Rough figures, taken from calculations and perturbed at random.

The value we adopt for the approximate HSE (+/0) thermodynamic transition level above the valence band edge of Be at the Al position paired with Zn at the Al position in wurtzite AlN is -0.21 eV.
If you need the vacancy–solute binding energy (positive values indicate attraction) for Ge migration by the vacancy mechanism in Ta (Im-3m, bcc, on Ta's site, paired with a vacancy of Ta), approximate r²SCAN gives 0.45 eV.
Property: barrier to long-range migration in three dimensions; system: Ag<sub>i</sub> diffusion in rhombohedral YOF (1+ charge state); approximate HSE value: 2.2 eV.
The energy of segregation from the bulk for the carbon impurity occupying germanium site 24, surrounded by 7 Ti, in an amorphous Ti<sub>0.50</sub>(Si,Ge)0.50 film contacting Si<sub>0.5</sub>Ge<sub>0.5</sub> (wide sample 6), according to approximate r2SCAN (VASP, relaxed), is -0.50 eV.
